# Learned estimates of DFT results for known or invented materials (not first-principles results)

Q: What does ML-r²SCAN give for Au4 Ba1 S16 Sc4 Sr3 (space group Pmm2, #25)?
A: The elastic constant C66 is 25.2 GPa.

Task: estimate the ML-r²SCAN result for Rb2CsVS4 (space group Cmc21).
Answer: magnetic moment per atom 0.000 μB per atom